Machine-learning estimates, not calculations

With surrogate r²SCAN+rVV10, we obtain for Mo(110) on BaO-ended BaZrO3(001) (cubic perovskite structure) (remark: this method failed a lab check: a work of adhesion's change between two substrates) a work of separation of 0.9 J/m².

With surrogate r²SCAN+rVV10, we obtain for MoGe2(100) on InN(10-10) (remark: this method failed a lab check: work of separation) a work of separation of 2 J/m².

With surrogate r²SCAN+rVV10, we obtain for Cu2ZnSnS4(100) on CaTiO3(010) a work of separation of 0.4 J/m².

Calculations on the Mo-terminated Mo2B(001)–Rh(001) interface with surrogate r²SCAN+rVV10 (remark: this method has passed no lab check, and failed one on pairs that react) yield a work of separation of 6.1 J/m².

With surrogate r²SCAN+rVV10, we obtain for Ti5Se4(100) on NbAu2(11-20) a work of separation of 1.8 J/m².

With surrogate r²SCAN+rVV10, we obtain for Pm-3m ThTe(111) on P42/mnm TiO2(101) (remark: this method failed a lab check: work of separation) a work of separation of 2.8 J/m².

Calculations on I41/amd Sn(100) on P63/mmc Ti(10-10) with surrogate r²SCAN+rVV10 yield a work of separation of 3.1 J/m².

Calculations on Pt(111) on AlF3(10−10) (rhombohedral trifluoride structure) with surrogate r²SCAN+rVV10 (remark: this method failed a lab check: a work of adhesion's change between two substrates) yield a work of separation of 0.3 J/m².

With surrogate r²SCAN+rVV10, we obtain for Mo3Si(100) on ThO2(111) (remark: this method failed a lab check: work of separation) a work of separation of 1.2 J/m².

With surrogate r²SCAN+rVV10, we obtain for AlTi4N3(0001) on NbP(001) a work of separation of 4.5 J/m².

Calculations on Ni3Si(100) on BaHCl(001) with surrogate r²SCAN+rVV10 (remark: this method failed a lab check: work of separation) yield a work of separation of 0.8 J/m².

Calculations on CrB(021) on NdCd(111) with surrogate r²SCAN+rVV10 yield a work of separation of 3.5 J/m².